Estimated by a model fitted to DFT

orthorhombic NdRhO₃(001) with a tetragonal AlGaAs₂(112) [zincblende (110)] overlayer by ML-estimated r²SCAN+rVV10 => work of separation (WoS) 2.09 J/m^2
cubic Li₂Te(111) with a rhombohedral B₆O(0001) overlayer by ML-estimated r²SCAN+rVV10 => work of separation (WoS) 0.73 J/m^2
tetragonal CuGaS₂(101) with a cubic Th(100) overlayer by ML-estimated r²SCAN+rVV10 (remark: this method failed a lab check: work of separation) => work of separation (WoS) 2.16 J/m^2
cubic GaP(110) with an orthorhombic Ir₂Si(001) overlayer by ML-estimated r²SCAN+rVV10 (remark: this method failed a lab check: work of separation) => work of separation (WoS) 2.71 J/m^2
cubic GaAs(110) with a cubic ZrOS(100) overlayer by ML-estimated r²SCAN+rVV10 => work of separation (WoS) 0.94 J/m^2
trigonal CaSb₂O₆(10-11) with a hexagonal NiAs(10-10) overlayer by ML-estimated r²SCAN+rVV10 (remark: this method failed a lab check: work of separation) => work of separation (WoS) 0.85 J/m^2
P63/m Ti3Se4(10-10) on Pnma BaBr2(100) by ML-estimated r²SCAN+rVV10 (remark: this method failed a lab check: work of separation) => work of separation (WoS) 0.64 J/m^2
R-3m BaNiF6(11-20) on Pnma LaLuO3(100) by ML-estimated r²SCAN+rVV10 => work of separation (WoS) 1.21 J/m^2
cubic LiBr(100) with a hexagonal WC(11-20) overlayer by ML-estimated r²SCAN+rVV10 (remark: this method failed a lab check: work of separation) => work of separation (WoS) 0.68 J/m^2
Im-3m V(100) on Fm-3m PaN(100) by ML-estimated r²SCAN+rVV10 => work of separation (WoS) 3.39 J/m^2
interface between Zr(0001) and Si-terminated Mo₃Si(110) by ML-estimated r²SCAN+rVV10 (remark: this method has passed no lab check, and failed one on pairs that react) => interfacial cleavage energy 4.11 J/m^2
orthorhombic Sr₂SnS₄(010) with an orthorhombic ZrO₂(110) overlayer by ML-estimated r²SCAN+rVV10 => work of separation (WoS) 1.25 J/m^2
orthorhombic Fe₃Al₂Si₄(010) with a rhombohedral Ni₃S₂(10-11) overlayer by ML-estimated r²SCAN+rVV10 => work of separation (WoS) 1.92 J/m^2
rhombohedral PtCoO₂(0001) with a monoclinic Nb₆C₅(11-1) overlayer by ML-estimated r²SCAN+rVV10 => work of separation (WoS) 5.29 J/m^2
rhombohedral RbTbSe₂(0001) with a cubic VH₂(110) overlayer by ML-estimated r²SCAN+rVV10 (remark: this method failed a lab check: work of separation) => work of separation (WoS) 0.32 J/m^2
tetragonal Mo₅Si₃(100) with an orthorhombic ScSi(001) overlayer by ML-estimated r²SCAN+rVV10 => work of separation (WoS) 3.18 J/m^2
cubic Cs₂ZrCl₆(110) with a cubic ZnS(110) overlayer by ML-estimated r²SCAN+rVV10 => work of separation (WoS) 0.31 J/m^2
Pm-3m Pd3Sn(110) on Fm-3m Rh(110) by ML-estimated r²SCAN+rVV10 => work of separation (WoS) 3.45 J/m^2
trigonal Ta₂N(0001) with an orthorhombic CaAg(010) overlayer by ML-estimated r²SCAN+rVV10 => work of separation (WoS) 2.29 J/m^2
cubic LaNi₂(111) with an orthorhombic HfGe₂(010) overlayer by ML-estimated r²SCAN+rVV10 => work of separation (WoS) 2.75 J/m^2
orthorhombic IrGe(011) with a hexagonal Os(0001) overlayer by ML-estimated r²SCAN+rVV10 => work of separation (WoS) 3.78 J/m^2
cubic CsF(100) with a trigonal Co₂AlSi₂(01-11) overlayer by ML-estimated r²SCAN+rVV10 (remark: this method failed a lab check: work of separation) => work of separation (WoS) 0.34 J/m^2
cubic BAs(110) with a tetragonal Nb₃Si₂(100) overlayer by ML-estimated r²SCAN+rVV10 (remark: this method failed a lab check: work of separation) => work of separation (WoS) 2.4 J/m^2
orthorhombic CsCuO(110) with a cubic YNi₂(111) overlayer by ML-estimated r²SCAN+rVV10 (remark: this method failed a lab check: work of separation) => work of separation (WoS) 0.57 J/m^2
monoclinic Co₂Al₉(001) with a cubic TmIn₃(100) overlayer by ML-estimated r²SCAN+rVV10 => work of separation (WoS) 2.39 J/m^2
cubic RbBr(100) with a tetragonal TiGa₃(101) overlayer by ML-estimated r²SCAN+rVV10 (remark: this method failed a lab check: work of separation) => work of separation (WoS) 0.37 J/m^2
cubic Nb(110) with a hexagonal YSi₂(10-11) overlayer by ML-estimated r²SCAN+rVV10 => work of separation (WoS) 3.44 J/m^2
monoclinic SnNb₂O₆(100) with a hexagonal LiNbO₂(0001) overlayer by ML-estimated r²SCAN+rVV10 => work of separation (WoS) 1.23 J/m^2
P6/mmm LaZn5(0001) on Pm-3m ScPd3(111) by ML-estimated r²SCAN+rVV10 => work of separation (WoS) 3.38 J/m^2
orthorhombic SrSn(111) with a hexagonal YSi₂(10-11) overlayer by ML-estimated r²SCAN+rVV10 => work of separation (WoS) 1.13 J/m^2
orthorhombic MoGe₂(001) with a tetragonal Nb₅Te₄(110) overlayer by ML-estimated r²SCAN+rVV10 => work of separation (WoS) 1.49 J/m^2
orthorhombic YCuS₂(100) with an orthorhombic TiB(101) overlayer by ML-estimated r²SCAN+rVV10 (remark: this method failed a lab check: work of separation) => work of separation (WoS) 1.9 J/m^2